These calculated values have been blurred a little, so none is exact.

For Pb in place of Ge or Si at the interface of Ge on Si0.25Ge0.75(001) (1.59×10¹⁴ per cm²) (remark: the alloy is an ordered stand-in), the approximate hybrid DFT (HSE06) energy at the substitutional site in the second Ge atomic layer relative to the main interface site is about -0.06 eV.
Our approximate hybrid DFT (HSE06) estimate of the site energy w.r.t. the main interface site (substitutional, bulk-like Si) for Be substituting for Ge or Si at the Si0.75Ge0.25/Si(001) heterointerface (incorporated dose: 1.69x10^14 at/cm2) (remark: the alloy is an ordered stand-in) is about 0.31 eV.
System: the Ge/Si0.25Ge0.75(001) heterojunction with Cu incorporated interstitially at the interface (incorporated dose: 1.59x10^14 at/cm2) (remark: another sort of site lies lower; the alloy is an ordered stand-in); functional: approximate DFT (r2SCAN); site energy w.r.t. the main interface site (substitutional, bulk-like Ge): -0.6 eV.
With the approximate DFT (r2SCAN) functional, the E(interstitial in Al0.25Ga0.75As bulk) − E(main interface site) for an interstitial fluorine atom at the interface of Al0.25Ga0.75As grown on (001)-oriented GaAs (incorporated dose: 1.56x10^14 at/cm2) works out to 0.1 eV.
Applied to Pb in place of Ge or Si at the interface of Si0.5Ge0.5 on Ge(001) (1.55×10¹⁴ per cm²) (remark: the alloy is an ordered stand-in), approximate DFT (r2SCAN) gives the ΔE (substituting for Ge in Ge atomic layer 3, relative to the main interface site) as about 0.05 eV.
For reference, the approximate DFT (r2SCAN) ΔE (substituting for Si in Si atomic layer 7, with respect to the main interfacial site) for substitutional As on the Si site at the GaP/Si(001) interface (incorporated dose: 1.69x10^14 at/cm2) is about 0.06 eV.
System: substitutional Te on Ge or Si sites at the Ge/Si(110) interface (incorporated dose: 1.59x10^14 at/cm2); functional: approximate DFT (r2SCAN); site energy w.r.t. the main interface site (substitutional, bulk-like Ge): about -0.03 eV.
For substitutional Te on Ge or Si sites at the Ge/Si(111) interface (incorporated dose: 1.95x10^14 at/cm2), the ΔE (substituting for Si in Si atomic layer 3, relative to the main interface site) at the approximate hybrid DFT (HSE06) level of theory is 0.00 eV.
Applied to interstitial fluorine at the interface of Si0.5Ge0.5 grown on (001)-oriented silicon (incorporated dose: 1.69x10^14 at/cm2) (remark: the alloy is an ordered stand-in), approximate hybrid DFT (HSE06) gives the interstitial site energy in the bulk-like region of Si, referenced to the main interfacial site as 0.01 eV.
Approximate DFT (r2SCAN) | Bi substituting for Ge or Si at the Si0.5Ge0.5/Si(001) heterointerface (incorporated dose: 1.69x10^14 at/cm2) (remark: the alloy is an ordered stand-in) | ΔE (substituting for Si in bulk Si0.5Ge0.5, relative to the main interface site) | 0.1 eV
The table lists the approximate DFT (r2SCAN) E_rel (As site, Al0.5Ga0.5As atomic layer 2, main interface site = 0) for Se in place of As at the interface of Al0.5Ga0.5As on GaAs(001) (1.56×10¹⁴ per cm²) as 0.0 eV.
The approximate DFT (r2SCAN) data give the ΔE (substituting for Si in Si atomic layer 7, with respect to the main interfacial site) for substitutional C on the Si site at the GaP/Si(001) interface (incorporated dose: 1.69x10^14 at/cm2) as 0.33 eV.
